A fitted model's guesses for materials that may not exist:

amorphous 78HfO2-17.7Nb2O5-4.3In2O3 (mol%) / ML-r2SCAN+rVV10 (remark: a learned potential made the glass) / Young's modulus E 124 GPa
Cd3Hg2In3Sc21Se20 (space group R3m) / ML-HSE06 / estimated Eg 0.0 eV